Estimates from a network trained on simulations for known or invented materials (not calculations):

At the ML-r²SCAN level, Y2NiB10 (#55) shows a ρ_0 × λ of 25 ×10⁻¹⁶ Ω m².
At the ML-HSE level, SrMgSc4S8 (#160) shows an estimated energy gap including spin-orbit interaction of 2.9 eV.
At the ML-r²SCAN+rVV10 with HSE06 band edges level, Y on Sc's site in Na3YSc2S6 (C2/m) (remark: further charges may be stable) shows a trap depth E_c − E_t (0/1-) of 0.0 eV.
At the ML-r²SCAN level, Ir5Be3Si2 (#19) shows an imaginary dielectric function ε_2 (interband only) at 3 eV of 14.
According to ML-r²SCAN+rVV10, Ca2BiS (#166) has a ρλ along the worst axis of 246 ×10⁻¹⁶ Ω m².
At the ML-r²SCAN level, Ti2Ni3GeSb3 (#51) shows a ρ_0 × λ of 24 ×10⁻¹⁶ Ω m².
According to ML-r²SCAN, Nb2Bi (#129) has an absorptive part ε_2 of the interband dielectric function averaged from 800 to 2500 nm of 33.
According to ML-r²SCAN, MgZnSn2As4 (#82) has an isochoric specific heat capacity (298 K) of 0.30 J/g·K.
According to ML-r²SCAN, CaPtAsO6 (P312) has a phonon contribution to the Helmholtz free energy (T = 50 K) of 72 meV/atom.
At the ML-r²SCAN level, MgCu2Sn (#63) shows a density of states at the Fermi level of 0.28 per eV per atom.
At the ML-r²SCAN + spin-orbit coupling level, BaPbSn2Se4 (P21/c) shows a k-linear conduction-band spin-splitting coefficient of 0.000 eV Å.
According to ML-r²SCAN, silver pyrosulfate(0 0 1) (#2) (from the bulk band edges) has a CBM depth below vacuum of 4.3 eV.
At the ML-r²SCAN+U shifted to the HSE06 gap level, TiRu15O24 (#1) shows an E_onset (direct absorption, α = 1/μm) of 1.0 eV.
According to ML-r²SCAN+U, SbOF (P2/m) has a stiffness coefficient c66 of 16 GPa.
According to ML-r²SCAN, Sr3Nb2As4 (P21/m) has a reflectance at a wavelength of 550 nm of 35 %.
At the ML-r²SCAN level, AlNi7Rh21W2 (P3m1) shows a lowest-energy plasmon of 13 eV.
According to ML-r²SCAN, BaAlClO6 (P312) (at 300 K) has a coherence contribution to lattice thermal conductivity in percent of 3.
According to ML-r²SCAN, CrNi4Fe (#123) has a spectral extent of optical hyperbolicity of 0.00 eV.
According to ML-r²SCAN+rVV10, CoIr2S4 (#227) has a cohesive energy of 5.2 eV atom⁻¹.
According to ML-r²SCAN, NbIr5Ga4 (#123) has a lowest unscreened intraband plasma energy over electric-field directions of 5.2 eV.
At the ML-r²SCAN level, barium pentafluoroaluminate (#4) shows an α_el of 6.4 Å³ per formula unit.
According to ML-r²SCAN+rVV10 with HSE06 band edges, a trigonal MgI2(0001)/rhombohedral CuInO2(01-12) stack has a conduction band step from the substrate to the film of 1.1 eV.
At the ML-r²SCAN level, GaZnIn3 (#107) shows a volume-normalized absorption cross section of a small nanosphere in water (400–700 nm) of 4.1 μm²/μm³.
At the ML-r²SCAN level, Zn2GeS4 (#8) shows a phonon contribution to the Helmholtz free energy (T = 298 K) of -5 meV/atom.
At the ML-r²SCAN+rVV10 shifted to the HSE06 gap level, Li4CdP2 (#166) shows a real part of the refractive index for E ∥ c at 589 nm of 3.4.
At the ML-r²SCAN level, ZrTi3Bi (#36) shows a stiffness coefficient c13 of 71 GPa.
According to ML-r²SCAN+rVV10, V2WTe4Se2 (R3m) has a saturation magnetization of 0.03 T.
At the ML-r²SCAN level, Fe2Ta4O13 (C2/c) (at 300 K) shows a median τ_ph (heat carriers) of 14 ps.
At the ML-r²SCAN + spin-orbit coupling level, RbHg2Br3Cl12 (#9) shows a spin-splitting coefficient α_VB of 0.105 eV Å.
At the ML-r²SCAN level, CaMg2Ga2N4 (Cm) shows an ω_LO,max at Γ of 743 cm^-1.
According to ML-r²SCAN+rVV10 shifted to the HSE06 gap, CuMgInTe3 (#8) has an ideal solar cell efficiency for a 0.5 μm thick absorber with direct absorption only of 30 %.
According to ML-r²SCAN, MgInCu8Pt (#1) has a Ranganathan–Ostoja-Starzewski anisotropy index of 1.0.